Surrogate-model predictions

TiAl3 (001)/monoclinic Al2O3 (100) stack
functional: ML-predicted r2SCAN+rVV10
remark: this method failed a lab check: work of separation
interfacial work of separation: 0.62 J/m^2

Pm-3m NdCd(111) on P21/c MoO2(100)
functional: ML-predicted r2SCAN+rVV10
interfacial work of separation: 2.86 J/m^2

MoSi2 (101)/Ti (10-10) stack
functional: ML-predicted r2SCAN+rVV10
interfacial work of separation: 4.48 J/m^2

PtIn2 (110)/HfS2 (0001) stack
functional: ML-predicted r2SCAN+rVV10
remark: this method failed a lab check: work of separation
interfacial work of separation: 0.53 J/m^2

InP (110)/SrBiO3 (10-1) stack
functional: ML-predicted r2SCAN+rVV10
interfacial work of separation: 1.95 J/m^2

Pt2Te3 (0001)/WB2 (0001) stack
functional: ML-predicted r2SCAN+rVV10
interfacial work of separation: 2.06 J/m^2

ZrTe3 (001)/NbFeSb (100) stack
functional: ML-predicted r2SCAN+rVV10
remark: this method failed a lab check: work of separation
interfacial work of separation: 1.59 J/m^2

YPt3 (100)/SrGa4 (112) stack
functional: ML-predicted r2SCAN+rVV10
interfacial work of separation: 3.5 J/m^2

Na (110)/SrCl2 (110) stack
functional: ML-predicted r2SCAN+rVV10
remark: this method failed a lab check: work of separation
interfacial work of separation: 0.27 J/m^2

Ca3Ti2O7 (100)/Ag2ZnSnS4 (001) stack
functional: ML-predicted r2SCAN+rVV10
interfacial work of separation: 0.87 J/m^2

Sc2Se3 (001)/ZrGeTe4 (010) stack
functional: ML-predicted r2SCAN+rVV10
interfacial work of separation: 0.35 J/m^2

Al (111)/4H-structured SiC (10−10)
functional: ML-predicted r2SCAN+rVV10
remark: this method failed its lab check
interfacial work of separation: 2.6 J/m^2

Pnma Ca2Sn(100) on I41/amd ThSiO4(110)
functional: ML-predicted r2SCAN+rVV10
interfacial work of separation: 1 J/m^2

Pd (100)/CuAlTe2 (001) stack
functional: ML-predicted r2SCAN+rVV10
remark: this method failed a lab check: work of separation
interfacial work of separation: 2.62 J/m^2

Sb2Te3 (0001)/K2Te (111) stack
functional: ML-predicted r2SCAN+rVV10
interfacial work of separation: 0.21 J/m^2

Hf5Ge3 (10-10)/Nb3Si2 (110) stack
functional: ML-predicted r2SCAN+rVV10
interfacial work of separation: 4.2 J/m^2

Ba2ZrO4 (001)/ZnSe (110) stack
functional: ML-predicted r2SCAN+rVV10
interfacial work of separation: 0.46 J/m^2

Hf2Si (001)/monoclinic Al2O3 (100) stack
functional: ML-predicted r2SCAN+rVV10
remark: this method failed a lab check: work of separation
interfacial work of separation: 1.63 J/m^2

Ca (111)/K2SnCl6 (110) stack
functional: ML-predicted r2SCAN+rVV10
remark: this method failed a lab check: work of separation
interfacial work of separation: 2.15 J/m^2

NbGa3 (001)/NbPd3 (001) stack
functional: ML-predicted r2SCAN+rVV10
interfacial work of separation: 4.89 J/m^2

LaS (100)/TiSi2 (010) (Fddd) stack
functional: ML-predicted r2SCAN+rVV10
interfacial work of separation: 1.57 J/m^2

CuGaSe2 (101)/cubic GeTe (110) stack
functional: ML-predicted r2SCAN+rVV10
interfacial work of separation: 0.56 J/m^2

Ca4As2O (101)/Ge (111) stack
functional: ML-predicted r2SCAN+rVV10
interfacial work of separation: 1.26 J/m^2

Mg (0001)/ZnO (0001)A stack
functional: ML-predicted r2SCAN+rVV10
remark: this method failed a lab check: work of separation
interfacial work of separation: 3.08 J/m^2